According to ML-DFT (r2SCAN), Mg3Al10Zn2Ir45 (R-3m, no. 166) has a reflectance (633 nm) of 64.7 %.